1. WN on Ga2AsP(001): ML-r2SCAN with HSE06 band edges (remark: this method failed a lab check) Schottky barrier Φn 0.90 eV
2. Fm-3m CaO(100) on I-43d Bi4Si3O12(100): ML-r2SCAN+rVV10 with HSE06 band edges valence band lineup (CaO measured from Bi4Si3O12) 0.70 eV
3. Li3LaP2 in P-3m1, at 300 K: ML-r2SCAN isotopically pure lattice thermal conductivity 3.5 W/m·K
4. orthorhombic YFeGe2(111) in Cmcm: ML-r2SCAN surface energy per unit area 1.07 J m-2